Compound, Functional, Remark, Predicted E_gap (incl. tail states) [eV]
amorphous Ti56Si44 oxynitride with 21% N, ML-r2SCAN meta-GGA, a learned potential made the glass, 2.09